A fitted model's guesses for materials that may not exist (not simulated directly)

Crystal; Space group; Functional; Cohesive energy E_c [eV per atom]
LuNdF6; No. 150; ML-r2SCAN; 6.06
In2Sb2S; No. 166; ML-r2SCAN; 2.84
TiSeF2; No. 20; ML-r²SCAN+rVV10; 5.05
PdNi2S4; No. 227; ML-r2SCAN; 4.04
Ca2P2Se6; No. 14; ML-r²SCAN+rVV10; 3.84
Ca3Ba9P4C4; No. 63; ML-r2SCAN; 4.05
Y3As2O; No. 59; ML-r²SCAN+rVV10; 5.87
AuTa18Sc2C11; No. 227; ML-r2SCAN; 7.95
C24H10F10Hg; P-1; ML-r²SCAN+rVV10; 5.29
Bi2YNa3S6; No. 12; ML-r²SCAN+rVV10; 3.93
Mn2Co2Pd2InAl; P-4m2; ML-r2SCAN; 4.16
In13Rh4; No. 12; ML-r2SCAN; 3.44